Machine-learning estimates, not calculations

m-ZrO2, K on Zr's site next to Sc on Zr's site by ML-HSE06 => association energy for K_Zr(+1) + Sc_Zr(-1) → K_Zr–Sc_Zr(0) 0.84 eV
zinc-blende SiGe, 1NN complex of an interstitial Ni atom with one Sb atom in place of a host Si atom, an ordered alloy by ML-estimated HSE06 => defect-pair binding energy for Sb_Si(+1) + Ni_i(0) → Sb_Si–Ni_i(+1) 0 eV
wurtzite ZnO in P63mc, nearest-neighbor pair of a sodium atom at an interstitial site and magnesium at a zinc site by surrogate HSE06 => binding energy of the neutral pair 0 eV
CuAu-I ordered InGaAs2 in P-4m2, Ca on Ga's site next to La on In's site, an ordered alloy by ML-HSE06 (remark: shallow levels aren't counted) => thermodynamic charge transition level (0/-1) from the valence band 0.1 eV
Cu2O, F_int with charge +1, cuprite by ML-r2SCAN => diffusion barrier 1.16 eV
InP, diffusing C interstitials, q = +4, zinc-blende by ML-HSE06 => long-range migration barrier 1.88 eV
w-AlN, Ga on Al's site next to Re on Al's site by ML-estimated HSE06 (remark: shallow levels aren't counted) => transition level above valence band (+2/+1) 2.18 eV
diamond, Be_C-Mn_i complex by ML-estimated HSE06 => complex binding energy for total charge 0 4.7 eV
Hf0.5Zr0.5O2 in hafnia's polar orthorhombic form, with Hf and Zr in alternate (001) planes, lithium substituting for hafnium paired with a manganese atom at an interstitial site by estimated HSE06 (remark: shallow levels aren't counted) => +3/+2 level relative to the VBM 1.11 eV
diamond cubic Si in Fd-3m, Pd_Si-Te_Si complex by surrogate HSE06 (remark: shallow levels aren't counted) => +1/0 level relative to the VBM 0.69 eV
cubic Y2O3 in Ia-3, complex of As in place of one O atom and Cl on the O site by estimated HSE06 => reaction energy gain for As_O(+5) + Cl_O(+1) → As_O–Cl_O(+6) -0.62 eV
zinc-blende ZnSe in F-43m, Mg on the Zn sublattice immediately neighbouring interstitial N by ML-estimated HSE06 (remark: shallow levels aren't counted) => energy of the +1/0 transition above the valence band top 0.52 eV
rhombohedral LaAlO3, 1NN complex of Ag occupying one La site with a vacancy on the Al sublattice by ML-estimated HSE06 => neutral binding energy 1.19 eV
fluorite CaF2, Ni_Ca substitution next to substitutional Sn on the Ca sublattice by estimated HSE06 => binding energy associated with Ni_Ca(-2) + Sn_Ca(0) → Ni_Ca–Sn_Ca(-2) 0.92 eV
alpha-quartz SiO2, Br_O substitutional defect as a nearest neighbour of the Ga_Si substitutional defect by surrogate HSE06 => binding energy of the pair in charge state 0 2.04 eV
InGaZnO4 in P2/m, nearest-neighbour pair of a single Be atom replacing Ga and Ca occupying one Zn site, an ordered alloy by estimated HSE06 => binding energy in the neutral charge state 0.28 eV